Formula & Space group & Case & Method & Result \\
\hline
CsGdMo$_{2}$O$_{8}$ (cesium gadolinium molybdenum oxide) & P2/c & - & ML-DFT (r2SCAN) & ratio of bulk to shear moduli (K/G) 2.23 \\
intermetallic Sc$_{2}$Ni$_{2}$Cu & I4/mmm & - & ML-DFT (r2SCAN) & formation energy E$_{f}$ calculated with spin–orbit coupling (SOC) -0.35 eV per atom \\
Ga4 H16 K1 Yb1 & C2/c & - & ML-DFT (r2SCAN) & estimated hydrostatic deformation potential of the gap (dE_g/dlnV) 0.20 eV \\
C1 Ge3 Sm5 & P6$_{3}$/mcm & - & ML-DFT (r2SCAN) & vibrational Helmholtz energy A$_{vib}$ at 50 K 26.7 meV/atom \\
La2Rh3Ga4Sn & P-4m2 & - & ML-DFT (r2SCAN) & atomic volume 19.7 Å³ per atom \\
intermetallic Zr$_{4}$CuSc & C222$_{1}$ & - & ML-DFT (r2SCAN) & elastic constant C$_{66}$ 31.0 GPa \\
intermetallic Ag$_{6}$Ga$_{5}$ & Cm & - & ML-DFT (r2SCAN) & ε$_{2}$^inter(5 eV) 3.24 \\
YAu6W & Pmm2 & - & ML-DFT (r2SCAN) & hyperbolic bandwidth 0.000 eV \\
Cs$_{2}$MgF$_{4}$ (cesium magnesium fluoride) & I4/mmm & - & ML-r2SCAN+U shifted to the HSE06 gap & estimated absorption edge offset above E$_{g}$ 0.155 eV \\
H2Se2O7 & C2/c & neutral Se vacancy, Se-rich & ML-DFT (r2SCAN) & energy of formation with atoms fixed at their unrelaxed positions 11.5 eV \\
KNi$_{2}$CoO$_{6}$ (potassium nickel cobalt oxide) & P4mm & - & ML-r2SCAN+U+rVV10 & elastic constant C$_{33}$ 67 GPa \\
La$_{2}$Pt$_{3}$Si$_{5}$ (lanthanum platinum silicide) & Ibam & - & ML-DFT (r2SCAN) & DOS at E$_{F}$ 0.260 per eV per atom \\
Nb4 Pd1 Ru6 Si1 & R3m & - & ML-DFT (r2SCAN) & reflectance at 550 nm 60.2 % \\
Mg$_{2}$FeIrO$_{6}$ (magnesium iron iridium oxide) & C2 & - & ML-DFT (r2SCAN) & vibrational Helmholtz energy A$_{vib}$ at 200 K 62.8 meV/atom \\
BaY2S4 & Pnma & - & ML-r2SCAN+rVV10 & highest LO phonon frequency at Γ 348 1/cm \\
Ca2Au3GeSi4 & P-4m2 & - & ML-DFT (r2SCAN) & ε$_{2}$^inter(2 eV) 18.3 \\